{"formula": "a-Ge4As14Se82 (at.%)", "xc": "an ML model of a learned potential", "density [g/cm³]": 4.1}
{"formula": "amorphous Ga77Ti23 oxide", "xc": "an ML model of a learned potential", "density [g/cm³]": 4.3}
{"formula": "a-Sb28Se67S5 (at.%)", "xc": "an ML model of a learned potential", "density [g/cm³]": 4.9}
{"formula": "a-Ga9Ge78Si13 (at.%)", "xc": "an ML model of a learned potential", "density [g/cm³]": 4.7}
{"formula": "a-Ge31Si11Sb18Te15Se25 (at.%)", "xc": "an ML model of a learned potential", "density [g/cm³]": 4.8}
{"formula": "amorphous Se40Sc27La27Ta6 oxide", "xc": "an ML model of a learned potential", "density [g/cm³]": 4.8}
{"formula": "a-Ge12As32Se56 (at.%)", "xc": "an ML model of a learned potential", "density [g/cm³]": 4.2}
{"formula": "amorphous Zn0.68Si0.32Ox", "xc": "an ML model of a learned potential", "density [g/cm³]": 3.5}
{"formula": "a-Si0.56Al0.32Y0.12O1.624N0.104", "xc": "an ML model of a learned potential", "density [g/cm³]": 2.8}
{"formula": "amorphous As12Ge3Te48S37", "xc": "an ML model of a learned potential", "density [g/cm³]": 4.5}
{"formula": "amorphous Sb79Y21 oxide", "xc": "an ML model of a learned potential", "density [g/cm³]": 4.6}
{"formula": "a-Si0.52Y0.27Al0.21O1.28N0.32", "xc": "an ML model of a learned potential", "density [g/cm³]": 3.4}
{"formula": "amorphous Mg46Al46Si8 oxide", "xc": "an ML model of a learned potential", "density [g/cm³]": 2.8}
{"formula": "amorphous Al0.43Mg0.37Si0.2Ox", "xc": "an ML model of a learned potential", "density [g/cm³]": 2.8}
{"formula": "a-(SiO2)0.773(Al2O3)0.227", "xc": "an ML model of a learned potential", "density [g/cm³]": 2.4}
{"formula": "a-(Al2O3)0.473(Y2O3)0.182(La2O3)0.164(SiO2)0.182", "xc": "an ML model of a learned potential", "density [g/cm³]": 4.1}